Task: estimate the ML-r²SCAN with HSE06 band edges result for the Pd3Sn/4H-SiC(000-1) metal-semiconductor junction (remark: this method failed a lab check).
Answer: Schottky barrier to the valence band 2.05 eV

Task: estimate the ML-DFT-r2SCAN result for La2Mg4TeIr (space group Amm2).
Answer: imaginary part of the interband dielectric function at 1.5 eV 20.2

Q: What does ML-r²SCAN+rVV10 shifted to the HSE06 gap give for CsRbPtSe2S (space group C2/m, no. 12)?
A: The birefringence value (Δn) at λ = 589 nm is 1.03.

Q: What does ML-DFT-r2SCAN give for ZrLa2PdPt2Sn3 (space group R-3m, no. 166)?
A: The imaginary part of the interband dielectric function at 1 eV is 24.8.

Task: estimate the ML-DFT-HSE06 result for Co9H13Cl5O3 (space group P-1, no. 2).
Answer: estimated direct band gap 3.26 eV

Task: estimate the ML-DFT-r2SCAN result for SrBePH (space group P3m1, no. 156).
Answer: density-of-states mass of conduction electrons 1.48 m_e

Q: What does ML-DFT-r2SCAN give for K6Ti2Cu3Pt4O18 (space group C2/c, no. 15)?
A: The energy difference from the first conduction band to the next with the same spin is 0.01 eV.

Q: What does ML-DFT-r2SCAN give for SrMgMnTe3 (space group Cmcm, no. 63)?
A: The mean-field ordering temperature is 210 K.

Q: What does ML-DFT-r2SCAN give for Y2Au3Zn2 (space group Cmcm, no. 63)?
A: The largest principal value of ωp is 4.61 eV.

Q: What does ML-DFT-r2SCAN give for SrAu2(SO4)4 (space group C2/m, no. 12)?
A: The elastic modulus c33 is 51 GPa.

Task: estimate the ML-DFT-r2SCAN result for Sr2Ga6Ge3 (space group Pnma).
Answer: fraction of incident sunlight absorbed by an opaque specimen 39.9 %

Q: What does ML-DFT-r2SCAN give for Pu2H2TeSb (space group P-3m1, no. 164)?
A: The transport spin polarization is 97 %.

Task: estimate the ML-r²SCAN+rVV10 shifted to the HSE06 gap result for AgCuGaBS4 (space group P222_1, no. 17).
Answer: estimated absorption onset relative to the band gap 0.150 eV

Q: What does ML-DFT-r2SCAN give for SrAu6Bi2 (space group Immm, no. 71)?
A: The unscreened Drude ħω_p is 4.31 eV.

Q: What does ML-DFT-r2SCAN give for a (0001)-oriented VTa4S8 surface (space group P6_3/mmc, no. 194)?
A: The direction-averaged surface stress (tensile positive) is -0.29 N/m.

Q: What does ML-DFT-r2SCAN give for Mn2Al9Zn9Pd4 (space group P4/mbm)?
A: The largest on-site spin moment (sphere-integrated) is 3.27 Bohr magnetons.